Learned estimates of DFT results for real and hypothetical materials:

Crystal, Space group, Case, Functional, Remark, Result
cubic CaTe(100) deposited on rhombohedral TlSbTe₂(101̄4), -, -, ML-r²SCAN+rVV10 with HSE06 band edges, -, valence band lineup (CaTe measured from TlSbTe₂) -0.6 eV
Ta2V3Sn9Pb3O15, Amm2, (001) surface, ML-r²SCAN+rVV10, -, surface energy σ 0.4 J/m²
Nd₂Si₆B₃Pt₂, "Cm, no. 8", -, ML-r2SCAN meta-GGA, -, unscreened plasma frequency 3.2 eV
Ac₂Ta₂Fe₆Mo₃O₂₃, "P1̄, no. 2", -, ML-r2SCAN meta-GGA, -, bulk elastic modulus 158 GPa
In₂AlSb₃, "P4₂/mnm, no. 136", antimony-on-aluminum antisite defect, ML-HSE06 hybrid DFT, further charges may be stable, (+1/0) charge transition level above the VBM 0.6 eV
Tm₂Si₂O₇–4H-SiC interface, -, -, ML-r²SCAN with hybrid band edges, a learned potential made the glass; this method failed a lab check; 4f levels left out, conduction band lineup (Tm₂Si₂O₇ measured from 4H-SiC) 1.6 eV
Sr2BRu2, C2/c, -, ML-r2SCAN meta-GGA, -, resistivity ρ at 300 K 41 uOhm cm
LiGaF4, P21/c, -, ML-r²SCAN+U, -, hole eff. mass 7 m₀
"glassy iron-hafnium-cobalt-boron (54 at.% Fe, 9 at.% Hf, 7 at.% Co and 30 at.% B)", -, -, ML-r2SCAN meta-GGA, a learned potential made the glass; the modulus is about 15% above a fully relaxed glass's, modulus of elasticity 188 GPa
Ag3As2, R-3m, -, ML-r²SCAN+rVV10, -, predicted bandgap 0.0 eV
Rb4NaPu3O12, Fmm2, -, ML-r2SCAN meta-GGA, -, CBM effective mass 3 m₀
"Al₀.₅₆₂₅Ga₀.₄₃₇₅As₀.₈₁₂₅P₀.₁₈₇₅/In₀.₁₂₅Ga₀.₈₇₅As₀.₈₇₅P₀.₁₂₅ interface, coherently strained to (001)-oriented Si", -, -, ML-HSE06 with spin–orbit coupling, this method failed a lab check, conduction band lineup (In₀.₁₂₅Ga₀.₈₇₅As₀.₈₇₅P₀.₁₂₅ measured from Al₀.₅₆₂₅Ga₀.₄₃₇₅As₀.₈₁₂₅P₀.₁₈₇₅) 0.0 eV
CuSb2MoF16, Cmc21, -, ML-r²SCAN+U+rVV10, -, hole eff. mass 22 m₀
Mn2PdAl, I4/mmm, -, ML-r2SCAN meta-GGA, -, unscreened plasma frequency 3.7 eV
U₆Ni (114) surface, "I4/mcm, no. 140", -, ML-r2SCAN meta-GGA, -, WF 3.6 eV
single-layer MoSe₂ supported on VN(100), -, -, ML-r²SCAN+rVV10, -, unrelaxed work of separation W_sep 0.6 J/m²